Machine-learning estimates, not calculations

According to ML-predicted HSE06, the first-neighbour pair formed by interstitial Na and Mo on the Hf sublattice in m-HfO2 (remark: shallow levels aren't counted) has a ε(0/-2) − E_V of 5.24 eV.

At the estimated r2SCAN level, Br_Si bound to a nearest-neighbour Si vacancy in the +1 charge state in Si (Fd-3m) (diamond-cubic) shows a kinetic barrier to long-range diffusion of 2.11 eV.

At the surrogate HSE06 level, Sb on Si's site next to interstitial O in alpha-quartz SiO2 (P3221) (remark: shallow levels aren't counted) shows a 0/-1 ionization level above the VBM of 2.82 eV.

At the ML-predicted HSE06 level, Cl at a site normally held by Te in the first coordination shell of the Be_Zn substitutional defect in cubic ZnTe (remark: shallow levels aren't counted) shows a +1/-1 charge-state transition energy above the VBM of 1.75 eV.

According to ML-HSE06, the I_O-Zn_Zr pair in monoclinic ZrO2 (P21/c) has a binding energy (Fermi level at the host's own trapped hole's level) of 2 eV.

At the surrogate r2SCAN level, migration of interstitial Cr in AlN (P63mc) (wurtzite, charge +1) shows a migration energy of 2.14 eV.

According to ML-predicted HSE06, the V_C-N_i pair in diamond (C) has a stabilization energy of the pair in v_C(0) + N_i(+1) → v_C–N_i(+1) of 6.43 eV.

At the surrogate r2SCAN level, the Sb interstitial [+3] in rhombohedral LiTaO3 shows an activation energy for migration of 1.93 eV.